Estimated by a model fitted to DFT

* diamond cubic Si (Fd-3m, #227), Mn_i-Pd_Si associate: ML-predicted HSE06 (remark: shallow levels aren't counted) double donor level (2+/+) above E_v 0.04 eV
* rutile SnO2 (P42/mnm, #136), Cd_Sn-Ag_Sn associate: ML-HSE06 (remark: shallow levels aren't counted) transition level (3-/4-) above E_v 2.41 eV
* wurtzite ZnO (P63mc, #186), v_O-Ga_O associate: surrogate HSE06 (remark: shallow levels aren't counted) transition level (5+/3+) above E_v 0.24 eV
* α-quartz GeO2, Ni_i-Mg_Ge associate: ML-estimated HSE06 (remark: shallow levels aren't counted) donor level (+/0) above E_v 1.74 eV
* beta-Ga2O3 (C2/m, #12), C_i-Hf_Ga associate: estimated HSE06 (remark: shallow levels aren't counted) triple donor level (3+/2+) above E_v 1.92 eV
* HfZrO4 (Pc, #7), Co_i-Re_Zr associate, an ordered alloy: ML-estimated HSE06 (remark: shallow levels aren't counted) transition level (4-/5-) above E_v 5.56 eV
* monoclinic ZrO2, Zn_Zr-Si_Zr associate: ML-HSE06 (remark: shallow levels aren't counted) transition level (0/2-) above E_v 1.36 eV
* monoclinic HfO2, Ta_Hf-Li_Hf associate: ML-estimated HSE06 (remark: shallow levels aren't counted) transition level (0/2-) above E_v 1.49 eV
* 3C-SiC (F-43m, #216), v_Si-Sb_Si associate: ML-HSE06 (remark: shallow levels aren't counted) donor level (+/0) above E_v 0.81 eV
* InGaZnO4 (P2/m, #10), S_O-La_In associate, an ordered alloy: ML-estimated HSE06 (remark: shallow levels aren't counted) transition level (4+/2+) above E_v 0.63 eV
* ZnTe (F-43m), K on Zn's site next to a vacancy of Zn: surrogate HSE06 (remark: shallow levels aren't counted) transition level (+/-) above E_v 0.27 eV
* GaSb-I, Ti_Ga-Se_Sb associate: ML-HSE06 (remark: shallow levels aren't counted) transition level (2+/0) above E_v 0.5 eV
* MgO (Fm-3m, #225), K_Mg-Cu_Mg associate: ML-predicted HSE06 (remark: shallow levels aren't counted) double donor level (2+/+) above E_v 0.17 eV
* anatase TiO2, Nb_Ti-Be_Ti associate: estimated HSE06 (remark: shallow levels aren't counted) transition level (+/-) above E_v 1.13 eV
* wurtzite GaN, Li_i-v_N associate: ML-predicted HSE06 (remark: shallow levels aren't counted) donor level (+/0) above E_v 2.41 eV
* wurtzite AlN, Ni_i-H_i associate: surrogate HSE06 (remark: shallow levels aren't counted) donor level (+/0) above E_v 3.26 eV
* 2H-WSe2, Zr_W-Re_W associate: surrogate HSE06 (remark: shallow levels aren't counted) acceptor level (0/-) above E_v 0.17 eV
* tungstenite (WS2) (P63/mmc, #194), v_W-Sb_W associate: estimated HSE06 (remark: shallow levels aren't counted) double acceptor level (-/2-) above E_v 0.72 eV
* theta-Al2O3, C_i-Ge_Al associate: ML-HSE06 (remark: shallow levels aren't counted) transition level (-/3-) above E_v 6.18 eV
* bixbyite In2O3 (Ia-3, #206), Y_In-N_O associate: ML-predicted HSE06 (remark: shallow levels aren't counted) donor level (+/0) above E_v 1.72 eV
* 2H-MoS2 (P63/mmc), Be on Mo's site next to Li on Mo's site: surrogate HSE06 (remark: shallow levels aren't counted) triple acceptor level (2-/3-) above E_v 1.16 eV
* alpha-Ge, Ni_i-Cl_Ge associate: ML-HSE06 (remark: shallow levels aren't counted) double donor level (2+/+) above E_v 0.1 eV
* zinc-blende InP (F-43m), Ge on In's site next to interstitial H: ML-HSE06 (remark: shallow levels aren't counted) transition level (2+/0) above E_v 0.75 eV
* fluorite CaF2, N_i-C_F associate: ML-predicted HSE06 (remark: shallow levels aren't counted) transition level (6+/4+) above E_v 0.93 eV
* zircon-type ZrSiO4, Li_i-N_O associate: surrogate HSE06 (remark: shallow levels aren't counted) transition level (0/2-) above E_v 6.24 eV
* cubic GaAs, Si_Ga-Na_Ga associate: ML-predicted HSE06 (remark: shallow levels aren't counted) acceptor level (0/-) above E_v 0.11 eV
* cubic ceria, Zn substitutional on Ce next to a Mn substitutional on Ce: ML-estimated HSE06 (remark: shallow levels aren't counted) transition level (4+/3+) above E_v 0.25 eV
* C (Fd-3m), As on C's site next to interstitial Li: ML-predicted HSE06 (remark: shallow levels aren't counted) donor level (+/0) above E_v 2.81 eV
* zinc-blende GaP (F-43m), Li on Ga's site next to interstitial H: ML-HSE06 (remark: shallow levels aren't counted) acceptor level (0/-) above E_v 0.15 eV
* alpha-quartz SiO2 (P3221), interstitial C next to interstitial Li: ML-predicted HSE06 (remark: shallow levels aren't counted) double donor level (2+/+) above E_v 2.22 eV
* sinoite (Si2N2O), Cu_i-S_N associate: ML-estimated HSE06 (remark: shallow levels aren't counted) transition level (2+/0) above E_v 3.46 eV
* c-boron nitride, Cu substitutional on B next to a C substitutional on N: ML-HSE06 (remark: shallow levels aren't counted) acceptor level (0/-) above E_v 1.45 eV